Estimates, from a fitted model

For each compound: ML-estimated atomic volume [Å³]; ML-estimated linear thermal expansion coefficient [10⁻⁶ K⁻¹]; ML-estimated formation enthalpy [eV/atom]; ML-estimated bulk modulus K [GPa]; ML-estimated thermal conductivity [W/(m K)]
ZnSAu: 19.0 13.8 -0.44 67 2.22
Y1.85Cr0.15In: 28 13.0 -0.49 61 1.36
Ba2CdLa2O6: 17.6 12.1 -3.01 93 1.34
CsSn3 (I-4m2): 38 25.0 -0.26 18.1 1.03
Br2O2Sr2Zn: 20 19.4 -2.52 49.9 1.83
CN5Se5O3F: 17.0 27.7 0.00 15.3 1.18
Bi2F8Pd: 14.8 17.2 -2.15 53 0.96
F14NaO2VZr3: 13.7 11.6 -3.60 47.6 1.59
Fe4Ga8Lu: 14.9 14.1 -0.32 120 10.0
NbRe12: 14.9 6.3 -0.01 352 25.0
Br21Na3Pr6V2: 30 24.8 -1.98 24.6 0.57
C2CuO9V: 14.2 13.3 -1.45 24.9 2.90
Cd4Pb4Sb8Se21Zn: 27 16.7 -0.39 34.1 0.52
Li3O12P3Y2: 11.8 10.3 -3.10 83 2.98
CrF3H9N3: 8.6 25.0 -1.01 25.4 2.10
CuNd2O5Sr: 14.0 10.4 -2.98 129 2.29
AlAu: 16.9 15.4 -0.41 124 51
Li2CdPb0.94In0.06: 19.4 33.0 -0.32 37.0 31.5
BeP2Si: 16.5 4.3 -0.50 105 65
NbTe3: 27 13.8 -0.43 45.5 8.8
Ba2Cu3HgO8Sr2: 15.4 14.2 -1.92 92 1.67
Al3As5Ca3: 24 11.5 -0.99 55 3.10
C12HfK2W3 (Cc): 13.7 10.8 -0.04 111 14.9
La0.03Cs1.97C2O5N8H2 (Pnna): 14.5 31.0 -0.45 15.0 1.18